Neural-network predictions for materials that may not exist (not calculations)

With ML-HSE06 + SOC, we obtain for the CdSe/MgSe0.3125Te0.6875 interface, (001) orientation, at the in-plane lattice constant of Zn0.0625Mg0.9375Te (remark: this method failed a lab check) a conduction-band edge of MgSe0.3125Te0.6875 above that of CdSe of 1.46 eV. Calculations on the Al0.0625Ga0.9375As0.5625Sb0.4375/In0.5Al0.5As interface, (001) orientation, at the in-plane lattice constant of GaAs with ML-HSE06 + SOC (remark: this method failed a lab check) yield a conduction-band edge of In0.5Al0.5As above that of Al0.0625Ga0.9375As0.5625Sb0.4375 of -0.09 eV. Calculations on the Ge0.90625Sn0.09375/Si0.21875Ge0.78125 interface, (001) orientation, at the in-plane lattice constant of Ge with ML-HSE06 + SOC (remark: this method failed a lab check) yield a conduction-band edge of Si0.21875Ge0.78125 above that of Ge0.90625Sn0.09375 of 0.03 eV. Calculations on the GaAs0.125Sb0.875/In0.4375Al0.0625Ga0.5As interface, (001) orientation, at the in-plane lattice constant of In0.125Al0.875Sb with ML-HSE06 + SOC (remark: this method failed a lab check) yield a conduction-band edge of In0.4375Al0.0625Ga0.5As above that of GaAs0.125Sb0.875 of -0.51 eV.